Estimates, from a fitted model

For each compound: ML-estimated formation enthalpy [eV atom⁻¹]; ML-estimated volume per atom [Å³]; ML-estimated incompressibility [gigapascals]; ML-estimated hardness [GPa]; ML-estimated rigidity [gigapascals]
Cs$_2$Ba$_4$Si$_2$SO$_{12}$: -2.93 17.68 59 3.67 25.7
As$_2$Hg: 0.02 24.6 35 1.58 16.9
K$_6$Na$_3$Gd$_3$CCl$_{21}$: -2.23 27.5 22 0.82 9.5
Tl$_2$Zr$_4$O$_3$: -1.96 16.77 120 4.99 50.1
YbKH$_4$: -0.50 15.05 22 1.88 14.8
Na$_2$H$_2$SeO$_5$: -1.38 12.36 29 1.26 14.7
Zr0.97C0.03N0.56: -1.54 14.95 180 12.2 96
GdTaZrO$_6$: -3.58 12.70 160 7.3 81
ZrNb$_3$Ga$_2$Cu$_2$O$_{10}$: -2.37 12.20 140 8.3 66
RbW$_3$: 0.34 23.0 80 4.63 44.7
GdRhS$_3$: -1.41 18.46 110 4.56 51
Ir$_{0.603}$Cl$_{0.067}$Se$_2$: -0.38 20.8 71 3.66 39.7
IrGe$_3$ (Im-3): -0.12 17.20 130 6.6 50
K$_4$Pr$_3$Co$_2$Cl$_{17}$: -2.18 26.9 23 1.06 10.7
Ba2ZnTeO6: -2.36 13.65 130 7.9 58
Pd$_4$IrF$_{18}$: -1.43 13.77 25 2.67 13.6
La$_2$V$_2$RuRh$_2$: -0.44 18.92 110 3.98 30.5
Pd$_2$N: 0.15 12.21 190 4.77 46.4
SrHg$_3$: -0.42 25.8 38 1.21 16.4
Rh$_2$C: 0.02 11.56 250 7.4 84
Ca2MgB2H16C2S18: -0.56 16.56 18 1.35 8.5
CsGaO2: -2.12 18.28 69 3.88 29.7
K$_3$GeN$_3$: -0.27 19.40 37 2.21 16.1
CaBiO(SbO4): -2.04 14.08 90 5.1 50
GeBi2S4: -0.36 24.2 39 1.29 21.5
Ge$_{0.09}$Sn$_{0.91}$Sb$_2$Te$_4$: -0.21 31.8 32 0.66 18.3
ErInO$_3$ (P6$_3$cm): -2.95 13.77 170 9.3 66
Tb4Lu2Sn6O21: -2.88 12.65 190 13.0 94
YTeF: -2.85 23.8 52 3.47 28.4
Rh3S2: -0.39 14.83 180 5.4 67
LaNi$_4$Si: -0.53 14.58 130 6.9 55
InCl$_3$: -1.40 26.5 13 0.68 7.8